Surrogate-model predictions

Task: estimate the ML-predicted r2SCAN+rVV10 result for tetragonal silver indium telluride (001) deposited on cubic boron arsenide (100).
Answer: interfacial work of separation 1.35 J m⁻²

Q: What does ML-predicted r2SCAN+rVV10 give for tetragonal dysprosium oxytelluride (101) deposited on orthorhombic Cd<sub>2</sub>GeAs<sub>4</sub>(100)?
A: The interfacial work of separation is 0.7 J m⁻².